Approximate values: calculated results with some random noise added.

The approximate r²SCAN segregation energy (from the interior of AlN) for H_i at the AlN/GaN(0001) heterointerface (2.85 x 10^14 cm^-2) is about 0.00 eV.
Going by approximate r2SCAN with HSE06 band edges, the electron barrier for Os on GaSb(001) (remark: this method failed a lab check: a barrier's change between two contacts on one III–V crystal; this method failed a lab check: a barrier's change between two nitrides or other such compounds on Si or Ge) should be about 0.13 eV.
If you need the work of separation for Tl(0001) on WSi2(110) (molybdenum disilicide structure), approximate r2SCAN+rVV10 gives 1.82 J/m².
In this work, the binding energy (positive if they attract) (between neutral defects) for S on N's site next to S on N's site in BN (F-43m) at the approximate HSE level is about 0.0 eV.
The approximate HSE result for the binding energy (positive if they attract) (between neutral defects) of N on C's site next to a vacancy of C in C (Fd-3m) is about 5.0 eV.
